Values estimated by a neural network for known or invented materials.

AlAsO3 [Pnma, no. 62], F_{O} defect by ML-HSE (remark: further charges may be stable) -> E(0/+) - E_VBM 3.00 eV
Mg2Sr2O2SeS [P3m1, no. 156], vanadium incorporated on the Mg sublattice by ML-r2SCAN with HSE06 band edges (remark: further charges may be stable) -> E(0/+) - E_VBM 2.44 eV
NaCsTe [P4/nmm, no. 129], Bi_{Te} defect by ML-r2SCAN+rVV10 with HSE06 band edges (remark: further charges may be stable) -> E(0/+) - E_VBM 0.50 eV
Lu2Hf2O7 [C2/m], Lu on Hf's site by ML-r2SCAN with HSE06 band edges (remark: further charges may be stable) -> E(0/+) - E_VBM 0.59 eV